ML-DFT-HSE06 predicts that ThCaBr₆ in Pmma, orthorhombic has a predicted VBM–CBM gap of 3.85 eV.